amorphous Al61Mg27Ti6Si6 oxide
functional: ML-HSE06
remark: a learned potential made the glass
predicted band gap including tail states: 4.7 eV

NaCaF3 in P21/m
functional: ML-HSE06
predicted E_gap: 8.5 eV